ScPt2 [Cmcm] by ML-r²SCAN => plasma frequency 4.42 eV
Mo2N(001) (I41/amd) on MnO2(100) (P42/mnm) by ML-r2SCAN+rVV10 with HSE06 band edges (remark: this method failed a lab check) => electron barrier 0.28 eV
Ta9Mo [P4/m, tetragonal] by ML-r²SCAN => resistivity at 300 K 17.9 μΩ cm
ordered AlSb0.5As0.5 [I-42d, tetragonal] by ML-r2SCAN and r2SCAN+rVV10 => static dielectric constant 11.2
Ag4HCl3 [I-42m] by ML-r2SCAN+rVV10 => mean electron effective mass 0.32 electron masses
In0.8125Ga0.1875As/Al0.25Ga0.75As0.0625Sb0.9375 on In0.6875Ga0.3125P(001) by ML-HSE06 + SOC (remark: this method failed a lab check) => hole barrier from the first layer into the second -0.66 eV
body-centered cubic Ti, isolated Rh solute atom by ML-r²SCAN => heat of solution from its element -1.66 eV
Sr2Ru2Au2C [C2/m] by ML-r²SCAN => predicted band gap 0.00 eV